Surrogate-model predictions

* monoclinic HfO2 (space group #14), Li_i-W_Hf complex: estimated DFT-HSE06 (remark: shallow levels aren't counted) double donor level (2+/+) above E_v 3.27 eV
* h-BN, N_B-Ga_B complex: estimated DFT-HSE06 binding energy for Fermi energy at the conduction band edge (> 0 is attractive) 1.11 eV
* diamond cubic Si (space group #227), C_i-P_Si complex: surrogate DFT-HSE06 binding energy for P_Si (q = +1) + C_i (q = -1) ⇌ (P_Si-C_i) (q = 0) (> 0 is attractive) 0.86 eV
* zircon-type HfSiO4, migration of the N interstitial, singly negative: ML-estimated DFT-r2SCAN migration barrier 1.27 eV
* beta-Ga2O3 (space group C2/m), Zn on Ga's site next to interstitial O: ML-DFT-HSE06 (remark: shallow levels aren't counted) double donor level (2+/+) above E_v 0.46 eV
* alpha-quartz SiO2 (space group #154), Cu_i-As_Si complex: estimated DFT-HSE06 binding energy for As_Si (q = -1) + Cu_i (q = -1) ⇌ (As_Si-Cu_i) (q = -2) (> 0 is attractive) 0.26 eV
* wurtzite AlN (space group #186), N_i-Be_Al complex: ML-DFT-HSE06 (remark: shallow levels aren't counted) double donor level (2+/+) above E_v 1 eV
* 4H-SiC, Sn_C-Al_Si complex: ML-DFT-HSE06 binding energy for Al_Si (q = -1) + Sn_C (q = +2) ⇌ (Al_Si-Sn_C) (q = +1) (> 0 is attractive) 1.51 eV
* wurtzite GaN (space group #186), Hf_Ga-Hf_Ga complex: ML-predicted DFT-HSE06 (remark: shallow levels aren't counted) double donor level (2+/+) above E_v 2.99 eV
* cubic Y2O3, Fe_i-Mg_Y complex: ML-estimated DFT-HSE06 binding energy for Mg_Y (q = -1) + Fe_i (q = +3) ⇌ (Mg_Y-Fe_i) (q = +2) (> 0 is attractive) 1.77 eV
* molybdenite (MoS2) (space group #194), Cl_i-Ta_Mo complex: estimated DFT-HSE06 (remark: shallow levels aren't counted) acceptor level (0/−) above E_v 1.28 eV
* beta-Si3N4, N_i-Na_Si complex: ML-predicted DFT-HSE06 binding energy for Fermi energy at the conduction band edge (> 0 is attractive) -2.47 eV